Estimated by a model fitted to DFT

Formula  Symmetry  System  Method  Remark  Result
monoclinic HfO2  -  nearest-neighbor pair of Mo replacing a Hf atom and Cd at a Hf site  ML-HSE06  -  complex binding energy with E_F at mid-gap 0.9 eV
α-GaN  -  W_Ga substitutional defect in the first coordination shell of a single Zn atom replacing Ga  ML-HSE06  -  complex binding energy for total charge 0 0.58 eV
β-Ga2O3  -  Ta_Ga-Ta_Ga complex  ML-estimated HSE06  shallow levels aren't counted  position of the +2/+1 level above the VBM 3.42 eV
zinc-blende GaAs  -  P on the Ga site paired with interstitial O  ML-HSE06  -  binding energy (positive if they attract) (P_Ga(0) + O_i(0) → P_Ga–O_i(0)) 0.52 eV
zinc-blende SiC  -  complex of Al at a Si site and substitutional Be on the Si sublattice  ML-estimated HSE06  -  fixed-charge binding energy (q = -1) 0.09 eV
Al2O3  -  interstitial As atom in charge state +3, corundum  estimated r2SCAN  -  kinetic barrier to long-range diffusion 3.17 eV
zinc-blende CdTe  F-43m  iodine substituting for tellurium paired with scandium in place of one cadmium atom  ML-estimated HSE06  shallow levels aren't counted  +2/0 ionization level above the VBM 1.41 eV
α-quartz SiO2  -  vacancy of O next to interstitial H  surrogate HSE06  -  binding energy (attraction positive) for v_O(0) + H_i(+1) → v_O–H_i(+1) 0.99 eV
HfSiO4  I41/amd  Te(O) diffusing via V(O) carrying total charge 0, zircon-type  surrogate r2SCAN  -  rate-limiting migration barrier 4.51 eV
diamond-cubic Ge  -  Ag_Ge substitutional defect next to substitutional As on the Ge site  ML-predicted HSE06  -  complex binding energy for total charge 0 0.83 eV
zinc-blende GaSb  -  first-neighbour pair formed by C at an interstitial site and Ga substituting for Sb  surrogate HSE06  -  binding energy, neutral complex from neutral partners 1.77 eV
wurtzite ZnO  P63mc  Be_Zn-Li_i pair  estimated HSE06  -  binding energy, neutral complex from neutral partners 0.21 eV